Surrogate-model predictions

ML-predicted r2SCAN run on zinc-blende GaSb, vacancy-mediated Ti_Ga (V_Ga partner), q = +2 finished: migration barrier = 1.67 eV
surrogate r2SCAN run on SiGe, ordered as zinc blende (the real alloy is random), Co(i)^+1 finished: long-range migration barrier = 0.65 eV